Machine-learning estimates, not calculations

| compound | functional | remark | work of separation W<sub>sep</sub> [J/m^2] |
|---|---|---|---|
| platinum(100)/lithium cobalt oxide (0001) stack | ML-predicted r2SCAN+rVV10 | this method failed a lab check: work of separation | 1.24 |
| Pmmn Cu3Al(001) on Im-3m Fe(100) | ML-predicted r2SCAN+rVV10 | - | 3.09 |
| Nb<sub>2</sub>O<sub>5</sub>(110) covered by Zn(0001) | ML-predicted r2SCAN+rVV10 | this method failed a lab check: a work of adhesion's change between two substrates | 0.68 |
| film of P4/nmm ZrS(001) on P6<sub>3</sub>/mmc Ru(0001) | ML-predicted r2SCAN+rVV10 | - | 2.24 |
| film of Fddd Sc<sub>2</sub>S<sub>3</sub>(001) on Pm-3m K<sub>3</sub>OI(110) | ML-predicted r2SCAN+rVV10 | - | 1.08 |
| ScPO<sub>4</sub>(100) covered by Pt<sub>3</sub>Sn(111) | ML-predicted r2SCAN+rVV10 | this method failed a lab check: a work of adhesion's change between two substrates | 0.54 |
| film of Fm-3m Xe(100) on R-3m KErTe<sub>2</sub>(10-11) | ML-predicted r2SCAN+rVV10 | - | 0.11 |
| film of Pm-3m Ti<sub>3</sub>AlN(110) on Fm-3m CaS(100) | ML-predicted r2SCAN+rVV10 | this method failed a lab check: work of separation | 1.8 |
| film of P2<sub>1</sub>/m Nb<sub>2</sub>Se<sub>3</sub>(10-1) on P-62m Pd<sub>2</sub>Si(10-10) | ML-predicted r2SCAN+rVV10 | - | 1.1 |
| film of Pnma PtSi(011) on Fm-3m Pt(100) | ML-predicted r2SCAN+rVV10 | - | 4.12 |
| Pm-3n V3Si(110) on F-43m ZnSe(110) | ML-predicted r2SCAN+rVV10 | this method failed a lab check: work of separation | 2.41 |
| film of Pm-3m LaSn<sub>3</sub>(100) on I-4 ZnGa<sub>2</sub>S<sub>4</sub>(100) | ML-predicted r2SCAN+rVV10 | this method failed a lab check: work of separation | 1.09 |
| film of Cmcm Hf<sub>3</sub>AlN(010) on Im-3m Mo(110) | ML-predicted r2SCAN+rVV10 | - | 4.92 |
| P63/mmc Mo2GaC(0001) on P4/mmm FePd(001) | ML-predicted r2SCAN+rVV10 | - | 5.15 |
| film of I4/m Ti<sub>4</sub>O<sub>5</sub>(001) on Pm-3m FeRh(100) | ML-predicted r2SCAN+rVV10 | - | 3.46 |
| film of Pm-3m PrCd(111) on Amm2 BaTiO<sub>3</sub>(100) | ML-predicted r2SCAN+rVV10 | this method failed a lab check: work of separation | 2.33 |
| film of Im-3m Cs(111) on P6<sub>3</sub>/mmc BaAgSb(0001) | ML-predicted r2SCAN+rVV10 | this method failed a lab check: work of separation | 0.52 |
| film of Fm-3m PtSn<sub>2</sub>(111) on I4<sub>1</sub>/a BaWO<sub>4</sub>(001) | ML-predicted r2SCAN+rVV10 | this method failed a lab check: work of separation | 0.4 |
| P4/mmm NbRu(101) on Pm-3m LaZn(111) | ML-predicted r2SCAN+rVV10 | - | 2.94 |
| film of P6/mmm NbAu<sub>2</sub>(10-10) on Im-3m Cs(100) | ML-predicted r2SCAN+rVV10 | - | 1.41 |
| film of R-3m MoB<sub>2</sub>(01-12) on Fm-3m Co(111) | ML-predicted r2SCAN+rVV10 | - | 3.58 |
| film of Pm-3m HfRu(100) on I-42m Cu<sub>2</sub>CdGeTe<sub>4</sub>(001) | ML-predicted r2SCAN+rVV10 | this method failed a lab check: work of separation | 2.82 |
| BaWO<sub>4</sub>(101) covered by Al(111) | ML-predicted r2SCAN+rVV10 | this method failed a lab check: a work of adhesion's change between two substrates | 0.58 |
| film of P6/mmm TaB<sub>2</sub>(0001) on F-43m ScNiBi(110) | ML-predicted r2SCAN+rVV10 | this method failed a lab check: work of separation | 3.31 |